Machine-learning estimates, not calculations

- diamond, nearest-neighbour configuration of a single Pt atom replacing C and one Si atom in place of a host C atom: estimated HSE06 (remark: shallow levels aren't counted) location of ε(0/-1) above the valence band edge 3.13 eV
- wurtzite AlN, Be interstitial beside Be on the Al site: estimated HSE06 (remark: shallow levels aren't counted) location of ε(+1/-1) above the valence band edge 4.71 eV
- β-Si3N4, complex of C substituting for Si and a Sc_Si substitution: ML-estimated HSE06 (remark: shallow levels aren't counted) thermodynamic -2/-3 level above the valence band 4.73 eV
- monoclinic HfO2, Al on Hf's site next to Sr on Hf's site: surrogate HSE06 (remark: shallow levels aren't counted) (-1/-3) level measured from the valence band maximum 1.98 eV
- hafnon, HfSiO4, N-on-O substitution and substitutional La on the Hf site on neighbouring sites: ML-estimated HSE06 (remark: shallow levels aren't counted) +3/+1 level relative to the VBM 1.28 eV
- monoclinic ZrO2, 1NN complex of H at an interstitial site with a single N interstitial: surrogate HSE06 (remark: shallow levels aren't counted) +2/0 level, VBM-referenced 2.13 eV
- α-GaN, silicon on the gallium site next to a beryllium interstitial: ML-predicted HSE06 (remark: shallow levels aren't counted) transition level above valence band (+3/+1) 2.81 eV
- ZB GaAs, nearest-neighbour configuration of one Y atom in place of a host Ga atom and substitutional W on the Ga site: ML-estimated HSE06 (remark: shallow levels aren't counted) position of the +3/+2 level above the VBM 0.17 eV
- zinc-blende SiGe (F-43m), Al_Si substitution paired with an extra, interstitial Cr atom, an ordered alloy: ML-predicted HSE06 (remark: shallow levels aren't counted) +1/0 ionization level above the VBM 0.44 eV
- HfZrO4 (Pc), one N atom in place of a host O atom adjacent to substitutional Be on the Hf site, an ordered alloy: estimated HSE06 (remark: shallow levels aren't counted) energy of the -1/-3 transition above the valence band top 2.71 eV
- 3C-SiC, tin replacing a silicon atom next to titanium replacing a carbon atom: surrogate HSE06 (remark: shallow levels aren't counted) transition level for +1/0 relative to the VBM 1.04 eV
- corundum (Al2O3), first-neighbour pair formed by an extra Cu atom between lattice sites and substitutional C on the O site: ML-estimated HSE06 (remark: shallow levels aren't counted) thermodynamic 0/-1 level above the valence band 4.66 eV
- diamond cubic Si (Fd-3m), interstitial F next to interstitial vanadium (V, which isn't a vacancy): surrogate HSE06 (remark: shallow levels aren't counted) ε(+/0) − E_v 0.67 eV
- bixbyite In2O3, complex of a Be atom at an interstitial site and a Cu interstitial: estimated HSE06 (remark: shallow levels aren't counted) ε(+4/+3) above the valence band maximum 0.76 eV
- cassiterite (SnO2), F_O-Sc_Sn complex: estimated HSE06 (remark: shallow levels aren't counted) ε(+2/+1) above the valence band maximum 0.06 eV
- bulk 2H-MoS2, N_S-C_i complex: ML-estimated HSE06 (remark: shallow levels aren't counted) transition level above valence band (+1/-1) 1.36 eV
- zircon (ZrSiO4), interstitial Ni adjacent to a single Ti atom replacing Zr: ML-HSE06 (remark: shallow levels aren't counted) transition level above valence band (-1/-2) 5.84 eV
- wurtzite BeO, B_Be-Zn_Be complex: estimated HSE06 (remark: shallow levels aren't counted) position of the -4/-5 level above the VBM 9.44 eV
- zinc-blende GaP, C substituting for Ga next to Cd on the Ga site: surrogate HSE06 (remark: shallow levels aren't counted) transition level above valence band (0/-1) 1.93 eV
- bulk 2H-WSe2, single La atom replacing W in the first coordination shell of the La-on-W substitution: ML-HSE06 (remark: shallow levels aren't counted) thermodynamic +2/+1 level above the valence band 0.07 eV
- zinc-blende CdTe, F_Te-H_i pair: ML-estimated HSE06 (remark: shallow levels aren't counted) +2/0 ionization level above the VBM 0.84 eV
- hexagonal La2O3, complex of carbon on the lanthanum site and a nickel interstitial: surrogate HSE06 (remark: shallow levels aren't counted) +1/-3 level relative to the VBM 3.85 eV
- wurtzite ZnO, single C interstitial as a nearest neighbour of the H interstitial: surrogate HSE06 (remark: shallow levels aren't counted) thermodynamic +2/+1 level above the valence band 0.78 eV
- cubic Y2O3 (Ia-3), nearest-neighbour configuration of a single Si atom replacing Y and interstitial Cu: estimated HSE06 (remark: shallow levels aren't counted) thermodynamic -1/-2 level above the valence band 4.98 eV